Estimated by a model fitted to DFT

Formula & Functional & Remark & Work of separation [J/m²] \\
\hline
Fm-3m CrN(100) on I-4 Cu2ZnSnSe4(100) & estimated r²SCAN+rVV10 & - & 0.58 \\
Ta(110) on MgCO3(10−14) (calcite structure) & estimated r²SCAN+rVV10 & this method failed a lab check: a work of adhesion's change between two substrates & 0.72 \\